According to ML-r2SCAN+rVV10, the (110) surface of CsHf2I9 in P2/c has an ionization potential (IP) of 6.25 eV.

At the ML-r2SCAN+rVV10 level, a (010)-oriented surface of Cd2K2PtSc2Se8 in Cmcm, no. 63 shows an ionization potential (IP) of 3.13 eV.

At the ML-r2SCAN+rVV10 level, the (102) surface of AgBe2AlTe4 in I-42m shows an ionization potential (IP) of 5.46 eV.

According to ML-r²SCAN, a (110)-oriented surface of Ge2NaO6Ti in C2/c, no. 15 has an ionization potential (IP) of 4.17 eV.

According to ML-r²SCAN, the (001) surface of Ba6Ca3Tm4Sn6O27 in P-1 (remark: 4f levels left out) has an ionization potential (IP) of 4.59 eV.

According to ML-r²SCAN, the (10-11) surface of KRhIO6 in P312 has an ionization potential (IP) of 5.63 eV.

At the ML-r2SCAN+rVV10 level, a (001)-oriented surface of C11H12N2O in P2_1, no. 4 shows an ionization potential (IP) of 5.28 eV.

According to ML-r²SCAN, a (001)-oriented surface of F2LaPo2Y in P2_1, no. 4 has an ionization potential (IP) of 4.91 eV.

According to ML-r2SCAN+rVV10, the (001) surface of PtGaCOCl4 in P-1 has an ionization potential (IP) of 7.22 eV.

According to ML-r²SCAN, the (10-10) surface of CaCdSeS in P321 has an ionization potential (IP) of 5.70 eV.

At the ML-r²SCAN level, a (121)-oriented surface of In3N4Y in P2/c, no. 13 shows an ionization potential (IP) of 4.34 eV.

At the ML-r²SCAN level, a (110)-oriented surface of zinc sulfide in F-43m, no. 216 shows an ionization potential (IP) of 6.31 eV.

According to ML-r²SCAN, the (201) surface of Ca2RuO5 in C2 has an ionization potential (IP) of 4.71 eV.

At the ML-r²SCAN level, the (111) surface of Sr6SiO8 in Fm-3m shows an ionization potential (IP) of 3.07 eV.

According to ML-r²SCAN, the (01-13) surface of TlPd2Se3 in P-3m1 has an ionization potential (IP) of 5.23 eV.

According to ML-r²SCAN, the (110) surface of Lu2W3O12 in C2/c has an ionization potential (IP) of 8.27 eV.